Values estimated by a neural network for known or invented materials (not calculations)

ML-HSE06 run on La5As3Te [No. 63] finished: magnetic moment = 0.026 μ_B/atom
ML-r2SCAN run on Hf3Mg3TeGe2 [No. 189] finished: shear wave velocity = 2.51 km/s